# Values estimated by a neural network for materials that may not exist (not first-principles results)

Crystal; Symmetry; Functional; Static refractive index n(0)
Mg2Hf3O8; C2/m; ML-r2SCAN shifted to the HSE06 gap; 1.87